- Zn3P2S8 (P-3m1), P migration by the vacancy mechanism, charge: 1, path: the easiest: ML-r2SCAN on a learned potential's paths migration energy 1.28 eV
- a-SiO2/a-HfO2 interface with ScO_x interlayer: ML-DFT (r2SCAN) (remark: a learned potential made the glass; this method failed a lab check; the HfO2 is largely crystalline) Vth shift -0.118 V